RaH2O2 (space group C222) | ML-r2SCAN and r2SCAN+rVV10 | total (electronic + ionic) dielectric constant 11.3
I3 O9 Y1 (space group R-3) | ML-r²SCAN | mh* 6.8 m_0
Te4O9(0001)/As2Te3(001) stack | ML-r2SCAN+rVV10 (remark: this method failed a lab check) | interfacial work of separation 0.25 J/m2
Er1 Mo4 O16 Rb5 (space group P2/c) | ML-HSE (remark: 4f levels left out) | estimated energy gap 5.46 eV
Co3 Mn1 O8 Ti1 (space group P2_1/c) | ML-r2SCAN+U | CBM effective mass 3.2 m_0
Ag1 Al2 S2 Sb1 (space group I-4m2), neutral silver-site vacancy, μ_Ag at the Ag-rich limit | ML-r2SCAN+rVV10 | formation energy E_f 0.51 eV
amorphous Sr0.89B0.11O1.055 | ML-r²SCAN (remark: a learned potential made the glass) | static dielectric constant 13.2
Cu2 S1 Si1 Te3 Zn1 (space group Cm), manganese substituting for silicon | ML-r2SCAN with HSE06 band edges (remark: further charges may be stable) | ε(1+/0) − Ev 0.08 eV
Fe1 Ga2 Y6 (space group P-62m) | ML-GGA-PBEsol | bulk elastic modulus 59 GPa
Au1 Bi4 In3 Zn1 (space group P-42m) | ML-r2SCAN+rVV10 | estimated energy gap 0.00 eV
O6 Sn2 Ti1 (space group C2/c), pair of Sn_Ti and Ti_Sn antisite defects, charge: 0 | ML-r²SCAN | site-exchange energy for two neighboring atoms 0.08 eV
LiF(100)/InPO4(010) interface | ML-r2SCAN+rVV10 with HSE06 band edges | ΔEv (LiF relative to InPO4) -0.18 eV
YIn5Au6 (space group P2/m) | ML-r²SCAN | formation energy per atom -0.37 eV/atom
Ba3 O4 Y1 (space group C2/m) | ML-GGA-PBEsol | G 48.3 GPa
a-SiO2/(Ga,Sr)Ox/a-HfO2 (interlayer with Ga:Sr = 50:50 and 10.9×10¹⁴ cations cm⁻²) | ML-r²SCAN (remark: a learned potential made the glass; this method failed a lab check; the HfO2 is largely crystalline) | ΔVth -0.619 V
(10-10) Mg1 O6 Pa1 Sb1 surface (space group P-31c) | ML-r²SCAN | ionization potential (IP) 6.80 eV